Estimates from a network trained on simulations for known or invented materials:

monolayer SnO/Au(111); ML-r²SCAN+rVV10 with HSE06 band edges (remark: this method failed a lab check); electron barrier 1.49 eV
monolayer WS2/Ir(110); ML-r²SCAN+rVV10 with HSE06 band edges (remark: this method failed a lab check); electron barrier 0.94 eV